Estimated by a model fitted to DFT

With ML-r²SCAN+rVV10, we obtain for cubic YH2(111) on a monoclinic NbSb2(10-1) substrate a work of separation of 1.54 J/m². With ML-r²SCAN+rVV10, we obtain for hexagonal TaSi2(0001) on a cubic LaRh2(111) substrate a work of separation of 3.32 J/m². With ML-r²SCAN+rVV10, we obtain for Cmcm CrB(010) on Fm-3m YH2(110) a work of separation of 2.31 J/m². Calculations on cubic Ir(111) on a cubic Mg2Sn(111) substrate with ML-r²SCAN+rVV10 (remark: this method failed a lab check: work of separation) yield a work of separation of 2.74 J/m². Calculations on fcc Au(110) on a tetragonal Ba2ZrO4(110) substrate with ML-r²SCAN+rVV10 (remark: this method failed a lab check: work of separation) yield a work of separation of 0.94 J/m². With ML-r²SCAN+rVV10, we obtain for Pm-3m ScPt3(110) on Fm-3m BaO(100) (remark: this method failed a lab check: work of separation) a work of separation of 1.79 J/m². Calculations on cubic HfRu(100) on a monoclinic TaTe2(20-1) substrate with ML-r²SCAN+rVV10 yield a work of separation of 2.29 J/m². With ML-r²SCAN+rVV10, we obtain for tetragonal MoO2(100) on a monoclinic Pd7Se2(001) substrate a work of separation of 0.85 J/m². Calculations on B27-TiB(101) on a tetragonal TiAl3(101) substrate with ML-r²SCAN+rVV10 yield a work of separation of 3.97 J/m². With ML-r²SCAN+rVV10, we obtain for cubic Ir(110) on an orthorhombic CaZrO3(001) substrate (remark: this method failed a lab check: work of separation) a work of separation of 2.07 J/m². Calculations on cubic LuMg(110) on a monoclinic BaBiO3(10-1) substrate with ML-r²SCAN+rVV10 (remark: this method failed a lab check: work of separation) yield a work of separation of 4.66 J/m². Calculations on monoclinic MoO2(010) on a rhombohedral ZnPdF6(01-12) substrate with ML-r²SCAN+rVV10 (remark: this method failed a lab check: work of separation) yield a work of separation of 1.72 J/m². Calculations on cubic LaSn3(100) on a cubic NbO(100) substrate with ML-r²SCAN+rVV10 yield a work of separation of 2.58 J/m². Calculations on hexagonal Mo2GaC(0001) on an antiperovskite K3AuO(100) substrate with ML-r²SCAN+rVV10 (remark: this method failed a lab check: work of separation) yield a work of separation of 0.95 J/m². With ML-r²SCAN+rVV10, we obtain for L10 NbIr(110) on a CsCl-type TbZn(100) substrate a work of separation of 3.91 J/m². Calculations on hexagonal LaCu2(10-11) on a hexagonal BaAgP(11-20) substrate with ML-r²SCAN+rVV10 (remark: this method failed a lab check: work of separation) yield a work of separation of 1.49 J/m². Calculations on Fd-3m LaRh2(110) on I-42d CuInTe2(110) with ML-r²SCAN+rVV10 (remark: this method failed a lab check: work of separation) yield a work of separation of 2.03 J/m². Calculations on orthorhombic V3B4(001) on a TiSi2(010) (Fddd) substrate with ML-r²SCAN+rVV10 yield a work of separation of 4.16 J/m². Calculations on rock-salt TbAs(100) on a γ′-Cu3Al(001) substrate with ML-r²SCAN+rVV10 yield a work of separation of 1.72 J/m². With ML-r²SCAN+rVV10, we obtain for hexagonal Co(10-11) on a hexagonal Ru(10-10) substrate a work of separation of 4.73 J/m². With ML-r²SCAN+rVV10, we obtain for Fm-3m PaAs(100) on P63/mcm Zr5Ge3(10-10) a work of separation of 2.86 J/m². With ML-r²SCAN+rVV10, we obtain for F-43m AlP(111)A on P-3m1 MgBr2(0001) a work of separation of 0.29 J/m². With ML-r²SCAN+rVV10, we obtain for cubic SrHg(100) on a cubic LaRu2(100) substrate a work of separation of 2.3 J/m². Calculations on cubic Ag2O(110) on a tetragonal AlGaAs2(112) [zincblende (110)] substrate with ML-r²SCAN+rVV10 yield a work of separation of 1.97 J/m².